Task: estimate the ML-r2SCAN+rVV10 with HSE06 band edges result for F-43m CdS(111)A on P-3m1 CaCd2P2(0001).
Answer: valence band offset (CdS relative to CaCd2P2) -1.19 eV

Task: estimate the ML-DFT-r2SCAN result for a tetragonal ordered Mg0.5Zn0.5Se(102) slab (space group I-42d).
Answer: E_vac − E_VBM 6.24 eV